Output of a DFT surrogate for possibly hypothetical materials:

With ML-r²SCAN, we obtain for Fe17YAu (R3m) an estimated E_gap of 0.00 eV.

Calculations on the Ta3Cl8 bilayer with ML-r²SCAN+rVV10 (remark: this method failed a lab check) yield a work of separation of 0.234 J/m².

Calculations on melt-quenched amorphous Si0.87Y0.07Ta0.06Ox with ML-HSE06 (remark: a learned potential made the glass) yield an estimated band gap E_g including band-tail states of 5.79 eV.

With ML-r²SCAN, we obtain for Mo4W4Ta (I4/mmm) an enthalpy of formation of -0.05 eV atom⁻¹.

Calculations on Mg2ZnHgTe2O2 (I-42d) with ML-r²SCAN+rVV10 (remark: without LO-TO splitting) yield an ω_max(Γ) of 508 1/cm.

Calculations on amorphous Si43Al36Y21 oxynitride with 15% N with ML-r²SCAN with HSE06's shift (remark: a learned potential made the glass; this method failed a lab check) yield an estimated Tauc band gap of 5.39 eV.

With ML-r²SCAN with HSE06's shift, we obtain for a-Ta0.54Ti0.26Nb0.15Si0.05O2.345 (remark: a learned potential made the glass; this method failed a lab check) an estimated Tauc band gap of 4.33 eV.

Calculations on a-Ta0.65Hf0.23Si0.12O2.325 with ML-r²SCAN+rVV10 (remark: a learned potential made the glass) yield an E_form of -3.16 eV atom⁻¹.

With ML-r²SCAN+U+rVV10 and HSE06, we obtain for ScCl2 (P-3m1) an ε_s of 7.3.

With ML-HSE06, we obtain for Y3O4HSe (R-3m) an enthalpy of formation of -3.03 eV atom⁻¹.

With ML-r²SCAN+rVV10, we obtain for the (010) facet of ordered FeTe0.75Se0.25 (P1) a surface energy per unit area of 0.37 J/m².

Calculations on Na3Mg5SnIrRh6 (Fm-3m) with ML-r²SCAN yield an intraband plasma frequency of 4.39 eV.

Calculations on a tantalum vacancy in TaRhSr2O6 (Fm-3m) (in the growth environment that most promotes this defect) with ML-r²SCAN with HSE06 band edges (remark: further charges may be stable) yield a defect formation energy with E_F halfway between the VBM and CBM of 1.76 eV.

With ML-DD-RSH-CAM, we obtain for Si on Al's site in GaAlSb2 (R3m) (remark: further charges may be stable) a (+/0) defect level above the top of the valence band of 1.15 eV.

Calculations on TiRu/BP(110) with ML-r²SCAN with HSE06 band edges (remark: this method failed a lab check) yield an n-type Schottky barrier of 1.21 eV.

With ML-HSE06, we obtain for Ba2ScInAg2Te6 (R-3) an estimated E_gap of 0.90 eV.

With ML-r²SCAN, we obtain for the (001) surface of Li4Pd3 (I4/mmm) a surface energy per unit area of 0.67 J/m².

With ML-r²SCAN, we obtain for PdPb2/GaSb(001) a specific interface energy γ_i of 0.46 J/m².

Calculations on an Au(110) contact to monolayer BiOCl with ML-r²SCAN+rVV10 with HSE06 band edges (remark: this method failed a lab check) yield an n-type Schottky barrier of -0.09 eV.

Calculations on Fe0.84Zr0.07B0.09 metallic glass with ML-r²SCAN (remark: a learned potential made the glass) yield a gravimetric density of 7.44 g cm⁻³.

Calculations on amorphous Ta37Hf36Al17Te10 oxide with ML-r²SCAN+rVV10 (remark: a learned potential made the glass) yield an E_form of -3.11 eV atom⁻¹.

Calculations on a BiOBr(001)/TiO2(112) [I41/amd] junction with ML-r²SCAN+rVV10 with HSE06 band edges yield a valence band offset E_v(BiOBr) − E_v(TiO2) of 0.69 eV.

With ML-HSE06+SOC, we obtain for the junction between AlSb and In0.25Al0.75As0.5625Sb0.4375 (substrate: InP(001)) (remark: this method failed a lab check) a conduction band offset E_c(In0.25Al0.75As0.5625Sb0.4375) − E_c(AlSb) of 0.10 eV.

With ML-r²SCAN+rVV10, we obtain for the (01-12) surface of TaInSn2SeS5 (R3) a VBM depth below vacuum of 5.51 eV.

Calculations on Ag3Tl on amorphous ZrO2 with ML-r²SCAN (remark: a learned potential made the glass; this method failed a lab check) yield an effective work function of 4.03 eV.

Calculations on K2MgSiSe4 (I-42m) with ML-r²SCAN+rVV10 and PBEsol yield an ε_s of 8.0.

With ML-r²SCAN, we obtain for Ca2ScTiRh4 (C2/m) an intraband plasma frequency of 4.04 eV.

With ML-HSE06, we obtain for a fluorine vacancy in BiCsBrF3 (P-1) (remark: further charges may be stable) a (0/−) defect level above the top of the valence band of 3.61 eV.

With ML-r²SCAN+rVV10, we obtain for Cu3Au(111) on top of NiGe(111) (remark: this method failed a lab check) a work of separation of 2.51 J/m².

Calculations on gold-site iron in AlAu2P3S12 (P-42m) with ML-HSE06 (remark: further charges may be stable) yield a (+/0) defect level above the top of the valence band of 0.01 eV.

Calculations on Pm-3m CuAu3(111) on P63mc ZnO(11-20) with ML-r²SCAN+rVV10 with HSE06 band edges (remark: this method failed a lab check) yield an n-type Schottky barrier of 0.45 eV.

With ML-r²SCAN, we obtain for Sn4LiS8 (F-43m) an estimated E_gap of 0.00 eV.